Estimates, from a fitted model

For each compound: ML-estimated band-gap energy [eV]; ML-estimated optical dielectric constant
MoS₀.₁Se₁.₉, 1.52, 13.5
Zr₀.₇Sc₀.₃O₁.₉₅₂₄, 5.13, 4.62
Rb1.5K0.5TiCl6, 2.41, 3.15
Ir₀.₁Sn₀.₉O₂, 3.28, 4.22
RuO₀.₀₉₅S₁.₈₀₅, 1.36, 13.4
SiGe₀.₅Pb₀.₅, 0.49, 16.7
Mg₂SiSe₃.₈S₀.₂ (Pnma), 2.95, 5.5
CuEu₂Te₃, 1.14, 10.3
SrTlPSe₄, 2.12, 6.4
Al1.8Cr0.2O3, 5.12, 3.09
Sr₀.₉₅La₀.₀₅SnO₃, 4.45, 3.82
Bi0.9In0.1SI, 1.51, 9.5
CuGe₀.₅Ni₀.₅Te₂, 0.58, 15.3
Ba₂In₀.₈₅Ga₀.₁₅SbSe₅, 1.92, 7.2
ZnS0.22Se0.78, 2.76, 5.8
HfS₁.₈₆Te₀.₁₄, 1.28, 7.6
Rb₅Nb₂S₄Cl₉, 2.23, 3.35
C8H20Cl4Se1.98Te0.02Sn, 3.12, 3.04
Rb₃Nb₂Se₁₁, 1.57, 6.0
V1.85Zn2P0.15O7, 2.70, 4.04
Ag₅As(S₂Cl)₂, 2.08, 5.7
LaMg₂.₄Zn₀.₆P₃, 0.93, 9.6
K₆Sr₃Er₂Ge₃S₁₅, 3.16, 4.35
Ga0.91In0.09As0.113Sb0.887, 0.62, 14.3